Properties predicted by machine learning for possibly hypothetical materials

amorphous 19Ga2O3-35.7MgO-27.4TiO2-17.9SiO2 (mol%) was studied in ML-r2SCAN meta-GGA (remark: a learned potential made the glass), where its low-frequency dielectric constant equals 12.0. Within ML-r²SCAN+rVV10, a-Si0.84Al0.16O0.245N1.117 (remark: a learned potential made the glass) is found to have a mass density ρm of 2.99 g/cm^3. The (112) surface of Mg2CdSrS4 in I-42m was studied in ML-r2SCAN meta-GGA, where its ionisation energy equals 5.87 eV. an IrGa contact to F-terminated diamond(111) was studied in ML-r2SCAN meta-GGA, where its interfacial energy equals -4.68 J/m². Within ML-r2SCAN meta-GGA, orthorhombic Cu3Au4Ga in Pmma is found to have a modulus of elasticity in shear of 28.1 GPa. Within ML-r2SCAN meta-GGA, Al2TeSe in P-6m2 is found to have a high-frequency dielectric constant ε∞ (r2SCAN) of 6.44. A neutral vacant Te site (Va(Te)) in trigonal Bi2Te2S in P-3c1 (Te-rich) was studied in ML-r2SCAN meta-GGA, where its E_form equals 1.76 eV. Within ML-r2SCAN meta-GGA, monoclinic Mg2Ge2AsP3 in C2 (temperature: 300 K) is found to have a phonon thermal conductivity of the isotopically pure crystal of 17.9 W/m·K. Within ML-HSE06 hybrid DFT, tetragonal AgLaO2 in I-42d is found to have a predicted VBM–CBM gap of 2.48 eV. Within ML-r2SCAN meta-GGA, a dilute Ge solute in Ir in Fm-3m is found to have a heat of solution ΔH_sol from the pure element of 0.46 eV. Within ML-HSE06 hybrid DFT, rhombohedral Li4Y3AsS8 in R-3m is found to have a predicted VBM–CBM gap of 2.67 eV. monoclinic ThTiMnCoN4 in P21/m was studied in ML-r2SCAN meta-GGA, where its formation enthalpy equals -1.15 eV per atom. trigonal ThCu2P2 in P-3m1 was studied in ML-r2SCAN meta-GGA, where its predicted VBM–CBM gap equals 0.09 eV. Within ML-r2SCAN meta-GGA, CaTh2Po2As6O24 in P21 is found to have a static dielectric constant ε0 of 13.7. AuSeO3 in Cmcm was studied in ML-r2SCAN meta-GGA, where its K0 equals 35.7 GPa. Within ML-r2SCAN meta-GGA, W90B10 metallic glass (remark: a learned potential made the glass) is found to have a mass density ρm of 16.65 g/cm^3. a-Si0.66Al0.19Y0.15O1.447N0.255 was studied in ML-r2SCAN meta-GGA (remark: a learned potential made the glass), where its formation energy per atom (ΔEf) equals -2.76 eV per atom. orthorhombic LiCeBiS4 in Imma was studied in ML-r²SCAN+rVV10, where its electron band mass equals 29 m_0. cubic BaSm2Al4Ge4N in F-43m was studied in ML-r2SCAN meta-GGA, where its orientation-averaged linear expansion coefficient α(300 K) equals 12.6 ppm/°C. orthorhombic AlWO4(131) in Cmmm was studied in ML-r²SCAN+U, where its surface energy per unit area equals 1.44 J/m². monoclinic Mo3Au2Si4(201) in C2 was studied in an ML model of the study of adsorption in HSE06 (starting from r²SCAN's structures), where its E_ads of OH (HSE06) equals -0.71 eV. Within ML-HSE06 hybrid DFT, a-Ge28Sb23Ga17S32 (remark: a learned potential made the glass) is found to have a predicted E_gap (excl. tail states) of 1.64 eV. Within ML-r²SCAN+rVV10 with HSE06 band edges, monoclinic Cu2GeSe3(010) with a hexagonal Be(10-10) overlayer (remark: this method failed a lab check) is found to have an n-type SBH of -0.06 eV. trigonal NaCaYF6 in P3 was studied in ML-r2SCAN meta-GGA, where its effective mass of holes equals 9.2 m_0.